These calculated values have been blurred a little, so none is exact

monoclinic HfO2 (P21/c), S on O's site next to Ta on Hf's site by approximate HSE06 (remark: the host may rearrange around S_O–Ta_Hf(+7); S_O–Ta_Hf(+7) may not be converged; S_O–Ta_Hf(+5) may not be converged; the host may rearrange around S_O–Ta_Hf(+5); a level of S_O–Ta_Hf may be missing) -> transition level above valence band (+7/+5) 1.19 eV
corundum (Al2O3), Ca on Al's site next to Hf on Al's site by approximate HSE06 -> binding energy for Ca_Al(-1) + Hf_Al(+1) → Ca_Al–Hf_Al(0) 1 eV